Surrogate-model predictions

Nb3Au (100) (Pm-3n) on a Ta3I7 (001) (Cmce) substrate | estimated r²SCAN+rVV10 (remark: this method failed a lab check: work of separation) | ideal work of separation: 1 J/m2
P-3m1 Ti2O(0001) on I-42m Cu2HgSiTe4(001) | estimated r²SCAN+rVV10 (remark: this method failed a lab check: work of separation) | ideal work of separation: 2.7 J/m2